Read every value below as a machine-learned estimate of what the stated method would give, not as a calculation or measurement. Some random noise has been added.

The surrogate r2SCAN data give the segregation energy (final minus initial energy as the dopant leaves the semiconductor interior for the best interface site) for one Pd atom in an interstitial position in the interfacial region of amorphous HfSiO4/Si(001) (remark: an idealized interface; a learned potential made the glass) as -0.5 eV.
Applied to vanadium at an interstitial site at an interface site in the VGe2 (CrSi2 type)/Si(001) stack (remark: an idealized interface), surrogate r2SCAN gives the interfacial segregation energy (energy at the preferred interface site, taking the semiconductor interior as zero) as -2.3 eV.
Estimated minimum segregation energy (interface minus semiconductor interior, at the most favourable site) for Li at an interstitial site at the interface between Zn and Si(001) (remark: an idealized interface) (surrogate r2SCAN): -0.9 eV.
Property: best-site segregation energy; system: a single Nb interstitial at the Li/Si(001) interface (remark: an idealized interface); surrogate r2SCAN value: -0.1 eV.
Property: segregation energy (dopant energy at the best interface site minus that inside the semiconductor); system: an interstitial Fe atom at the HfGa3 (relaxed from COD 1522705)/Si(110) interface (remark: an idealized interface); surrogate r2SCAN value: -1.80 eV.
The bulk-to-interface segregation energy for K on Si(001) with the Al-on-Si substitution at the interface (remark: an idealized interface), according to surrogate r2SCAN, is -1.1 eV.
Applied to P on a host lattice site located at the Si(001)/BaSi boundary (remark: an idealized interface), surrogate r2SCAN gives the interfacial dopant segregation energy as about -1.7 eV.
For the C interstitial placed at the Lu5Si3-on-Si(001) interface (remark: an idealized interface), the surrogate r2SCAN segregation energy (energy change on moving the dopant from inside the semiconductor to its most stable interface site) is about -2.00 eV.
The surrogate r2SCAN bulk-to-interface segregation energy for an extra Sc atom between lattice sites at the Ti2Ga3/Si(001) interface (remark: an idealized interface) is about -2.1 eV.
Note that the surrogate r2SCAN minimum segregation energy (interface minus semiconductor interior, at the most favourable site) for one Pd atom in an interstitial position at the junction of Zr5Ge3 and Si(111) (remark: an idealized interface) is about -1.90 eV.
Modelling Sb occupying one Ge site at the boundary between Ge(001) and a film of amorphous Ti0.8Zr0.2O2 (remark: an idealized interface; a learned potential made the glass) with surrogate r2SCAN, one finds that the best-site segregation energy (interface minus semiconductor interior) is -0.27 eV.
For Mg substituting for Ge at the Cu/Ge(001) interface (remark: an idealized interface), the interface segregation energy (referenced to the dopant inside the semiconductor, negative if the best interface site attracts it) at the surrogate r2SCAN level of theory is -1.9 eV.
The short answer is that the surrogate r2SCAN best-site segregation energy for the Au interstitial at the boundary between Si(111) and a film of Ta2Co (remark: an idealized interface) is -2.5 eV.
The surrogate r2SCAN value of the interface segregation energy (referenced to the dopant inside the semiconductor, negative if the best interface site attracts it) for an extra F atom between lattice sites at the SiGe(001) face beneath a layer of amorphous ScTaO4 (remark: an idealized interface; a learned potential made the glass) is -1.53 eV.
This section concerns a substitutional Te atom placed at the Zr2Cu (relaxed from COD 1524981)-on-Si(111) interface (remark: an idealized interface), whose interface segregation energy (lowest-energy interface site minus semiconductor bulk site) in surrogate r2SCAN is -1.9 eV.
